Estimated by a model fitted to DFT

Task: estimate the ML-HSE06 result for germanium in place of one aluminum atom paired with substitutional tellurium on the oxygen sublattice in theta-Al2O3 (C2/m) (remark: shallow levels aren't counted).
Answer: depth of the +4/+3 level below the CBM 6.47 eV

Task: estimate the estimated HSE06 result for the nearest-neighbour pair of a single Ge atom replacing Zr and the Cu interstitial in monoclinic ZrO2 (remark: shallow levels aren't counted).
Answer: +1/-1 transition level relative to the CBM (downward) 1.75 eV